Output of a DFT surrogate for known or invented materials (not calculations).

Q: What does ML-r2SCAN+rVV10 with HSE06 band edges give for a Li atom occupying a Mg lattice site (Li_Mg) in FeZn3Be4Mg4S9O3 in Cm, no. 8 (defect formation energy minimized over growth conditions) (remark: further charges may be stable)?
A: The formation energy with Fermi level in mid gap is -0.31 eV.

Task: estimate the ML-r2SCAN+rVV10 with HSE06 band edges result for Fm-3m ScSe(100) on I4/mmm Pr2O2Te(102) (remark: this method failed a lab check; 4f levels left out).
Answer: electron barrier 0.61 eV

Q: What does ML-r2SCAN meta-GGA give for amorphous Sb36As24S40 (remark: a learned potential made the glass)?
A: The static dielectric constant is 20.8.

Task: estimate the ML model of a learned potential result for a-GeSiSbTe (atomic ratio Ge:Si:Sb:Te = 28:10:12:50).
Answer: density 5.19 g/cm³

Task: estimate the ML-r2SCAN meta-GGA result for NbNi3 on BAs(001).
Answer: interface energy 1.10 J/m²

Task: estimate the ML-r2SCAN with HSE06 band edges result for a H interstitial defect (H_i) in Sr2Sn intermetallic in Pnma, no. 62 (remark: further charges may be stable).
Answer: transition level above valence band (+1/0) 0.22 eV

Task: estimate the ML model of a dielectric-dependent hybrid+SOC result for the SrTi0.5Hf0.5O3/strontium zirconate heterojunction, strained to PbZr0.25Ti0.75O3 (001) (remark: this method failed a lab check).
Answer: electron barrier from the first layer into the second 0.89 eV

Q: What does ML-r2SCAN meta-GGA give for TlCrS2O8 in P-3, no. 147?
A: The predicted band gap is 3.06 eV.